Estimated by a model fitted to DFT

1. Cu(001) on Li2SiO3(100) (lithium metasilicate structure): surrogate r2SCAN+rVV10 (remark: this method failed a lab check: a work of adhesion's change between two substrates) work of separation 0.5 J m⁻²
2. P41212 SiO2(100) on P2/c LuTaO4(010): surrogate r2SCAN+rVV10 work of separation 1.8 J m⁻²
3. orthorhombic AlTaO₄(001) with a monoclinic As₂S₃(010) overlayer: surrogate r2SCAN+rVV10 work of separation 0.4 J m⁻²
4. 4H SiC(0001)B with a hexagonal ZnO(10-10) overlayer: surrogate r2SCAN+rVV10 work of separation 3.3 J m⁻²
5. cubic SrS(100) with a rhombohedral AlF₃(11-20) overlayer: surrogate r2SCAN+rVV10 work of separation 0.6 J m⁻²
6. orthorhombic PbBi₂S₄(001) with a cubic Nb₃Sn(100) overlayer: surrogate r2SCAN+rVV10 (remark: this method failed a lab check: work of separation) work of separation 2.3 J m⁻²
7. fluorite ThO₂(111) with a monoclinic ZnWO₄(010) overlayer: surrogate r2SCAN+rVV10 work of separation 0.8 J m⁻²
8. R-3m Sr3P2O8(01-12) on Fd-3m Bi2Sn2O7(110): surrogate r2SCAN+rVV10 work of separation 0.9 J m⁻²
9. P-3m1 Ta2C(01-11) on R-3m NaHF2(11-20): surrogate r2SCAN+rVV10 (remark: this method failed a lab check: work of separation) work of separation 0.8 J m⁻²
10. Pm-3m HfRu(111) on P6/mmm ScB2(10-11): surrogate r2SCAN+rVV10 work of separation 3.7 J m⁻²
11. TiO₂(110) (P4₂/mnm) with a fcc Ag(100) overlayer: surrogate r2SCAN+rVV10 (remark: this method failed a lab check: work of separation) work of separation 0.8 J m⁻²
12. hexagonal BN(0001) with a hexagonal Hf₅Si₃(0001) overlayer: surrogate r2SCAN+rVV10 (remark: this method failed a lab check: work of separation) work of separation 0.9 J m⁻²